Values estimated by a neural network for materials that may not exist.

orthorhombic ScInMoO6 (#30) by ML-r²SCAN -> high-frequency dielectric constant ε∞ (r2SCAN) 5.25
monoclinic Li2CaSnGeTe4 (#8) by ML-r²SCANh -> electronic dielectric constant 11.6
monoclinic Ga2Sn2O5 (#14) by ML-HSE06 -> electronic dielectric constant 4.71
orthorhombic SrSO4 (#63) by ML-r²SCAN -> electronic dielectric constant 2.47
FeP4 (P21/c) by ML-r²SCAN -> electronic dielectric constant 16.1
orthorhombic FeSn2GeS4 (#26) by ML-HSE06 -> electronic dielectric constant 10.9
monoclinic LiGaS2 (#12) by ML-r²SCAN -> high-frequency dielectric constant ε∞ (r2SCAN) 4.77
trigonal RhAs2O6 (#162) by ML-HSE06 -> electronic dielectric constant 4.82
orthorhombic Li7TlSi8O48 (#64) by ML-r²SCAN -> electronic dielectric constant 2.61
hexagonal K2Cu2Si6Ni3H6O15 (#194) by ML-r²SCAN+U and HSE06 -> electronic dielectric constant 2.74
orthorhombic CaVO3 (#74) by ML-HSE06 -> electronic dielectric constant 5.86
tetragonal Al2GeTe (#115) by ML-r²SCAN and r²SCAN+rVV10 -> electronic dielectric constant 10.2